| compound | space group | case | functional | ionization energy [eV] |
|---|---|---|---|---|
| calcium orthotellurate | R3̄ | (112̄0) surface | ML-r2SCAN | 4.72 |